At the ML model of a dielectric-dependent hybrid + SOC level, the interface of BaHf0.25Ti0.75O3 with SrZrO3 (substrate: PbSn0.5Ti0.5O3(001)) (remark: this method failed a lab check) shows a hole barrier from the first layer into the second of 0.6 eV.
At the ML-r²SCAN level, the (010) surface of NaMgAlSn8Se13 [Cc] shows an ionization potential of 5.2 eV.